Surrogate-model predictions for materials that may not exist (not first-principles results):

[ML-r2SCAN meta-GGA] crystalline HfW on amorphous ZrO2 (remark: a learned potential made the glass): unrelaxed interfacial separation energy per unit area = 4.34 J/m^2
[ML-r2SCAN meta-GGA] NdTbGaAlO6 (space group P-1): K_0 = 202 GPa
[ML-HSE06 + spin-orbit coupling] Si0.09375Ge0.90625/AlAs on InP(110) (remark: this method failed a lab check): band offset CBM(AlAs) − CBM(Si0.09375Ge0.90625) = 0.60 eV
[ML-r2SCAN with HSE06's shift] melt-quenched amorphous Si0.72Y0.28OxNy (N/(N+O) = 0.16) (remark: a learned potential made the glass; this method failed a lab check): predicted optical band gap (Tauc) = 5.45 eV
[ML-r2SCAN meta-GGA] Ti4Pd (space group I41/amd): E_form = -0.23 eV/atom
[ML-r2SCAN meta-GGA] amorphous Fe75B19Ta6 (remark: a learned potential made the glass; the modulus is about 15% above a fully relaxed glass's): Young's modulus (Y) = 173 GPa
[an ML model of the study of adsorption in HSE06 (starting from r2SCAN's structures)] Na2Zn2Al (space group Immm), (123) surface: E_ads of OH (HSE06) = -1.18 eV
[ML-r2SCAN meta-GGA] triclinic HfY2P3 (space group No. 1): K_0 = 107 GPa
[ML-HSE06 hybrid DFT] BaAs2F12 (space group P-1), interstitial F (remark: further charges may be stable): E(1-/0) - E_VBM = 3.18 eV
[ML-HSE06 on a learned potential's paths] trigonal Sr3Al3NbSi2O14 (space group No. 150), strontium vacancy migration, ion charge: 2, path: the easiest: E_mig = 1.98 eV
[ML-r2SCAN with hybrid band edges] interface between amorphous Si0.8Nd0.2O1.9 and InGaAs2 (remark: a learned potential made the glass; this method failed a lab check; 4f levels left out): band offset CBM(Si0.8Nd0.2O1.9) − CBM(InGaAs2) = 4.12 eV
[ML-r2SCAN with HSE06 band edges] Rh3Se8 deposited on β-Ga2O3(001) (remark: this method failed a lab check): n-type SBH = 1.34 eV